crystal; space group; case; method; remark; result
GaAs0.4375Sb0.5625/In0.625Al0.375P on GaSb(001); -; -; ML-HSE06+SOC; this method failed a lab check; electron barrier from GaAs0.4375Sb0.5625 into In0.625Al0.375P 0.38 eV
tetragonal Mg2TiIr5B2; P4/mbm; -; ML-r2SCAN; -; bulk modulus 237 GPa
Al(001)–NaF(001) (rock salt structure) interface; -; -; ML-r²SCAN+rVV10 with HSE06 band edges; -; barrier height ΦBn 2.99 eV
triclinic Mn2SnV3(PO4)6; P1; -; ML-HSE06; -; electronic contribution to the dielectric constant 3.25
Ca3Lu2Bi3Sb3O22; P-1; -; ML-r2SCAN; -; conduction-band effective mass 0.58 m_e
tetragonal Ba2CuAu3Sn4; P-4m2; -; ML-r2SCAN; -; formation energy per atom -0.57 eV per atom
amorphous Zn0.8Ta0.2O1.3 on GaN; -; -; ML-r²SCAN with hybrid band edges; "a learned potential made the glass; this method failed a lab check"; electron tunneling barrier 0.28 eV
rhombohedral NiRh2Sb3; R-3c; (10-14) surface; ML-r²SCAN+rVV10; -; surface energy 1.22 J/m^2
amorphous Sc0.9V0.1O1.6 on GaN; -; -; ML-r²SCAN with hybrid band edges; "a learned potential made the glass; this method failed a lab check"; electron tunneling barrier 1.36 eV
a-Y–Ge–Te (17 at.% Y, 53 at.% Ge and 30 at.% Te); -; -; ML-r²SCAN+rVV10; a learned potential made the glass; Young's modulus E 49.0 GPa
orthorhombic NiS2O5; Pbcn; -; ML-r2SCAN; -; electronic contribution to the dielectric constant 3.44
cubic Au2CuGe; Fm-3m; (110) surface; ML-r2SCAN; -; surface energy 0.63 J/m^2